Surrogate-model predictions for known or invented materials (not simulated directly)

ML-DFT-r2SCAN run on Cr [Im-3m], dilute Zr solute finished: solution energy relative to the elemental solute = 1.8 eV